Predictions of a model fitted to DFT (not first-principles results).

[ML-r2SCAN+rVV10] orthorhombic AuScGa (space group Cmcm), (130) surface plane: work function Φ = 4.09 eV
[ML-r²SCAN] Ca3Ag2 (space group Immm), (109) surface: work function Φ = 2.90 eV